Rough figures, taken from calculations and perturbed at random.

The approximate r²SCAN+rVV10 with HSE06 band edges prediction for the valence offset (film less substrate) of cubic AlAs (100) deposited on monoclinic NdB3O6 (10-1) (remark: 4f levels left out) is 3.46 eV.
Note that the approximate r²SCAN+rVV10 with HSE06 band edges valence offset (film less substrate) for orthorhombic LaBO3 (101) deposited on orthorhombic Sr3GeO (010) is about -4.96 eV.
Property: valence offset (film less substrate); system: trigonal GeO2 (10-10) deposited on orthorhombic ZrO2 (210); approximate r²SCAN+rVV10 with HSE06 band edges value: -1.73 eV.
Evaluating the valence offset (film less substrate) for trigonal CaSb2O6 (11-20) deposited on rhombohedral B (10-11) with approximate r²SCAN+rVV10 with HSE06 band edges gives about -3.43 eV.
Here the valence offset (film less substrate) for trigonal CaMg2N2 (0001) deposited on monoclinic Nb2O5 (001) is given by approximate r²SCAN+rVV10 with HSE06 band edges as 2.85 eV.
According to approximate r²SCAN+rVV10 with HSE06 band edges, the valence offset (film less substrate) for orthorhombic Cs2S (001) deposited on rhombohedral RbErO2 (10-11) (remark: 4f levels left out) equals about 1.22 eV.
Approximate r²SCAN+rVV10 with HSE06 band edges | cubic LiF (100) deposited on cubic AgCl (100) | valence offset (film less substrate) | -3.2 eV
Method: approximate r²SCAN+rVV10 with HSE06 band edges; property: valence offset (film less substrate); structure: orthorhombic MoO3 (100) deposited on cubic CdS (100); value: -2.0 eV.
In the approximate r²SCAN+rVV10 with HSE06 band edges description of tetragonal ScVO4 (101) deposited on tetragonal AlInP2 (112) [zincblende (110)], the valence offset (film less substrate) is -2.93 eV.
Here the valence offset (film less substrate) for cubic PbSe (111) deposited on orthorhombic Li2PdO2 (001) is given by approximate r²SCAN+rVV10 with HSE06 band edges as 1.24 eV.
We consider orthorhombic Zn2SnO4 (001) [spinel (100)] deposited on orthorhombic SrN6 (001), for which the approximate r²SCAN+rVV10 with HSE06 band edges valence offset (film less substrate) is 0.08 eV.
